Estimated by a model fitted to DFT

ML-predicted r2SCAN+rVV10 gives an orthorhombic PtGe(001)/zircon-type HfSiO4(110) junction (remark: this method failed a lab check: work of separation) a work of separation of 0.5 J/m². ML-predicted r2SCAN+rVV10 predicts that the Sb2O3(100)/Zr(0001) interface (remark: this method failed a lab check: a work of adhesion's change between two substrates) has a work of separation of 1.4 J/m².